Estimates from a network trained on simulations for materials that may not exist (not first-principles results).

At the ML-r2SCAN with HSE06's shift level, amorphous Si29.1Ca15O21.2N34.7 (remark: a learned potential made the glass; this method failed a lab check) shows an estimated Tauc bandgap Eg of 4.75 eV.
According to ML-r2SCAN+rVV10, the Ru(10-11)/ML PbI2 contact has a work of adhesion W_adh for rigid separation of 1.14 J/m2.
According to ML-r2SCAN+rVV10, amorphous In93Mg7 oxide (remark: a learned potential made the glass) has a modulus of elasticity of 110 GPa.
According to ML-r2SCAN+rVV10, a (011)-oriented AlBrS surface (Pca2_1) has a surface energy of 0.20 J/m2.
According to ML-r2SCAN+rVV10 with HSE06 band edges, cubic Li2S(111) with a cubic PbF2(111) overlayer has a valence-band edge of PbF2 above that of Li2S of -1.97 eV.
According to ML-r2SCAN+rVV10, Li2S4SnTeTl2 (P2_1/c) has a bulk modulus of 24.1 GPa.
At the ML-DFT-HSE06 level, Ba2InO6Pa (Fm-3m) shows an estimated band-gap energy of 5.38 eV.
At the ML-r2SCAN+rVV10 level, a (130)-oriented MoNZr3 surface (Cmcm) shows a surface energy of 2.08 J/m2.
At the ML-DFT-r2SCAN level, the (100) surface of Mg2CdO3 (Immm) shows an ionization potential of 4.93 eV.
According to ML-r2SCAN+rVV10 with HSE06 band edges, cubic RuTe2(100) with a tetragonal SnO(001) overlayer has a valence-band edge of SnO above that of RuTe2 of 0.81 eV.
At the ML-r2SCAN with HSE06 band edges level, Mo on P's site in ZnP2O6 (C2/m) (remark: further charges may be stable) shows a (0/+) thermodynamic transition level above the valence band edge of 3.33 eV.
At the ML-DFT-HSE06 level, a native hydrogen interstitial in H4OSc2 (R3m) (remark: further charges may be stable) shows a (0/+) thermodynamic transition level above the valence band edge of 1.14 eV.